Estimates, from a fitted model

Columns: ML-estimated band gap [electron-volts]; ML-estimated Debye temperature θ_D [kelvin]; ML-estimated thermal conductivity [W/mK]
GaP0.22Sb0.78 (F-43m): 0.90, 293, 8.1
Cd0.67Hg0.33Te: 0.68, 149, 1.10
strontium tetrafluoroberyllate: 10.77, 384, 2.91
AlLa3S6: 2.84, 289, 1.41
InAs2Se4Cl (C2/m): 1.64, 189, 0.74
Sr1.88La0.12FeSbO6: 2.35, 474, 3.57
CuGa0.88In0.12S2: 2.30, 337, 4.16
K0.8Rb0.2HgSbS3: 2.17, 157, 0.52